Q: What does ML-r²SCAN give for CsLiF2 (1 1 0) (C2/c) (from the bulk band edges)?
A: The IP is 6.67 eV.

Task: estimate the ML-r²SCAN result for the (0001) surface of K2HfSi3O9 (P63/m) (from the bulk band edges).
Answer: IP 4.91 eV

Q: What does ML-HSE give for SrNi2OS2 (0 2 1) (Pmmn) (from the bulk band edges)?
A: The IP is 5.78 eV.

Q: What does ML-HSE give for Sr2ZrTiO6 (1 3 0) (I4/m) (from the bulk band edges)?
A: The IP is 6.89 eV.

Task: estimate the ML-HSE result for cubic perovskite rubidium strontium fluoride (3 1 0) (from the bulk band edges).
Answer: IP 7.97 eV

Task: estimate the ML-r²SCAN result for the (110) surface of Na2MnSe2 (Ibam) (from the bulk band edges).
Answer: IP 3.64 eV

Task: estimate the ML-r²SCAN result for SrCaZrPbF12 (0001) (R3m) (from the bulk band edges).
Answer: IP 10.10 eV

Q: What does ML-HSE give for BaTmCuTe3 (0 1 1) (Cmcm) (from the bulk band edges) (remark: 4f levels left out)?
A: The IP is 5.31 eV.

Q: What does ML-r²SCAN give for the (210) surface of MgNiO4 (P2221) (from the bulk band edges)?
A: The IP is 6.68 eV.

Q: What does ML-HSE give for the (101) surface of Gd3RuO7 (Cmcm) (from the bulk band edges)?
A: The IP is 6.94 eV.

Q: What does ML-r²SCAN give for Rb2Pt(SnN)4 (1 0 0) (Imma) (from the bulk band edges)?
A: The IP is 3.32 eV.

Task: estimate the ML-r²SCAN result for Ba3ZnSb2O9 (01-14) (P-3m1) (from the bulk band edges).
Answer: IP 6.01 eV

Q: What does ML-HSE give for the (010) surface of MgZn2S3 (Imm2) (from the bulk band edges)?
A: The IP is 7.02 eV.

Task: estimate the ML-HSE result for BaW2O2(Cu2O7)2 (1 0 -1) (P1) (from the bulk band edges).
Answer: IP 7.44 eV

Q: What does ML-r²SCAN give for barium yttrium oxide (1 0 0) (Pnma) (from the bulk band edges)?
A: The IP is 3.34 eV.

Task: estimate the ML-HSE result for Zn7Si6Ag6Te12S6 (1 0 -2) (P2_1/c) (from the bulk band edges).
Answer: IP 5.44 eV